Estimated by a model fitted to DFT

| Crystal | Space group | System | Functional | Remark | Result |
|---|---|---|---|---|---|
| zinc(II) oxide (ZnO) | - | Zn-site Nb adjacent to an interstitial Cr atom | estimated HSE06 | - | binding energy E_b (energy cost of separating the pair) for p-type limit, E_F = E_v -2.72 eV |
| α-aluminium oxide | R-3c | Al-site Li adjacent to an interstitial Li atom | ML-predicted HSE06 | shallow levels aren't counted | transition level ε(−/0) measured from the VBM 1.04 eV |
| zincblende zinc(II) sulfide | F-43m | S-site C adjacent to an interstitial H atom | estimated HSE06 | - | binding energy E_b (energy cost of separating the pair) for C_S²⁻ + H_i⁺ → (C_S–H_i)⁻ 2.84 eV |
| cubic indium sesquioxide | - | In-site Hf adjacent to O-site Se | surrogate HSE06 | - | binding energy E_b (energy cost of separating the pair) for E_F = E_v + E_g/2 -0.19 eV |